Rough figures, taken from calculations and perturbed at random

Calculations on interstitial tin (Sn$_{i}$) diffusion in α-quartz germanium dioxide [P3$_1$21, no. 152] (doubly positive) with approximate DFT (r2SCAN) yield a migration barrier (along [0 0 1]) of 0.16 eV.
Calculations on a pair made of an oxygen atom occupying a carbon lattice site and a phosphorus atom occupying a silicon lattice site in 4H-silicon carbide with approximate hybrid DFT (HSE06) yield a transition level above valence band (+3/+2) of 0.2 eV.